Estimates from a network trained on simulations (not calculations)

ML-r²SCAN run on tetragonal Sr2IrAgSi [P4/mmm, #123] finished: S-wave velocity V_S = 2.0 km s⁻¹
ML-r²SCAN run on tetragonal Er5PtSc4 [P4/mmm, #123] finished: S-wave velocity V_S = 2.0 km s⁻¹
ML-r2SCAN+rVV10 run on cubic CsHgBr3 [Pm-3m, #221] finished: S-wave velocity V_S = 1.4 km s⁻¹
ML-r²SCAN run on tetragonal SrAu2GaGe [P4/nmm, #129] finished: S-wave velocity V_S = 1.7 km s⁻¹
ML-r²SCAN run on trigonal Na2Hf(PO4)2 [P-3, #147] finished: S-wave velocity V_S = 2.7 km s⁻¹
ML-r²SCAN run on tetragonal LaSc2Ga2 [I4/mmm, #139] finished: S-wave velocity V_S = 2.7 km s⁻¹
ML-r²SCAN run on orthorhombic NiGa2 [Cmce, #64] finished: S-wave velocity V_S = 2.8 km s⁻¹
ML-r²SCAN run on tetragonal LaMnPdSn2 [I-4m2, #119] finished: S-wave velocity V_S = 2.2 km s⁻¹
ML-r²SCAN run on Zr3WTa3Ge2 [P-62m] finished: S-wave velocity V_S = 2.6 km s⁻¹
ML-r²SCAN run on SrGeV2O8 [C2/m] finished: S-wave velocity V_S = 3.3 km s⁻¹
ML-r2SCAN+rVV10 run on Ca8SnSb5 [I-4] finished: S-wave velocity V_S = 2.3 km s⁻¹
ML-r²SCAN run on DyOs4Si2 [Pnnm] finished: S-wave velocity V_S = 2.8 km s⁻¹